Surrogate-model predictions

| Formula | Symmetry | Case | Method | Result |
|---|---|---|---|---|
| wurtzite ZnO | P63mc | F on O's site next to interstitial Li | surrogate HSE06 | binding energy (positive if they attract) (between neutral defects) -0.54 eV |
| bixbyite In2O3 | - | Ca_In substitutional defect as a nearest neighbour of substitutional Ti on the In site | estimated HSE06 | binding energy at E_F = the host's own trapped hole's level 0.09 eV |
| polar orthorhombic HfO2 | - | nearest-neighbor pair of an extra, interstitial nickel atom and sulfur substituting for oxygen | ML-HSE06 | energy lowering upon pairing, S_O(0) + Ni_i(+1) → S_O–Ni_i(+1) 0.52 eV |
| InGaZnO4 | P2/m | H at an interstitial site in the first coordination shell of Si at a site normally held by O, an ordered alloy | ML-HSE06 | binding energy (positive if they attract) (Si_O(+2) + H_i(+1) → Si_O–H_i(+3)) -0.11 eV |
| β-Si3N4 | P63/m | Ca_Si-S_N pair | surrogate HSE06 | binding energy (attraction positive) for Ca_Si(-2) + S_N(+1) → Ca_Si–S_N(-1) 1.81 eV |
| cubic diamond (C) | - | P_C-Mn_i complex | surrogate HSE06 | association energy for P_C(+1) + Mn_i(+1) → P_C–Mn_i(+2) -0.82 eV |
| α-quartz SiO2 | - | Y_Si substitutional defect in the first coordination shell of one H atom in an interstitial position | ML-estimated HSE06 | binding energy, neutral complex from neutral partners 5.91 eV |
| wurtzite AlN | - | nearest-neighbour configuration of substitutional Mg on the Al site and Sn occupying one Al site | ML-estimated HSE06 | binding energy (positive if they attract) (between neutral defects) 4.58 eV |
| sinoite (Si2N2O) | - | Al_Si-Ta_Si pair | surrogate HSE06 | binding energy for Al_Si(-1) + Ta_Si(-1) → Al_Si–Ta_Si(-2) -0.43 eV |
| HfSiO4 | I41/amd | F_O substitutional defect immediately neighbouring Sc substituting for Si | ML-estimated HSE06 | binding energy of the neutral pair 6.6 eV |
| zinc-blende CdTe | - | H interstitial beside substitutional Ti on the Cd sublattice | ML-estimated HSE06 | binding energy for Ti_Cd(0) + H_i(+1) → Ti_Cd–H_i(+1) 0.5 eV |
| alpha-SnO | - | Fe_Sn-Li_i pair | ML-predicted HSE06 | complex binding energy for total charge +1 0.17 eV |